| Crystal | Space group | Method | Result |
|---|---|---|---|
| La2O3(0001) covered by Pt(111) | - | ML-r2SCAN+rVV10 with HSE06 band edges | electron barrier 3.19 eV |
| KCaAsO4·6H2O | Pmn21 | ML-r2SCAN+rVV10 | mean electron mass 0.53 electron masses |